ML estimates for known or invented materials.

According to ML-DFT (r2SCAN), La3 Mg4 O16 Ta3 (C2, #5) (remark: without LO-TO splitting) has a top optical phonon of 812 cm-1.
According to ML-r²SCAN+rVV10, Br2 Cl4 Te1 Tl2 (I4/m, #87) (remark: without LO-TO splitting) has a top optical phonon of 269 cm-1.
At the ML-r²SCAN+rVV10 level, La5RuSe4 (I4/m) (remark: without LO-TO splitting) shows a top optical phonon of 188 cm-1.
At the ML-DFT (r2SCAN) level, Ba2 Bi3 Gd3 O13 Te1 (C2/m, #12) (remark: without LO-TO splitting) shows a top optical phonon of 666 cm-1.
According to ML-DFT (r2SCAN), La2 O9 W2 (Pbcn, #60) (remark: without LO-TO splitting) has a top optical phonon of 917 cm-1.
At the ML-r²SCAN+U level, Cu1 O6 Os1 Rb2 (I4/mmm, #139) (remark: without LO-TO splitting) shows a top optical phonon of 825 cm-1.
At the ML-DFT (r2SCAN) level, F6 Na1 Nb1 (R-3, #148) (remark: without LO-TO splitting) shows a top optical phonon of 674 cm-1.
According to ML-DFT (r2SCAN), Cu3 S3 Se1 V1 (R3m, #160) (remark: without LO-TO splitting) has a top optical phonon of 447 cm-1.